triclinic WIr3Al8Sb12 (space group P1, No. 1), (2-11) surface; ML-r2SCAN+rVV10; specific surface energy: 1.0 J m⁻²
rhombohedral Mg4HgO5 (space group R3m, No. 160); ML-r2SCANh; high-frequency relative permittivity: 3.7